At the ML-r²SCAN level, BaSr3Zr4Se12 in Pm shows a B_0 of 48.0 GPa.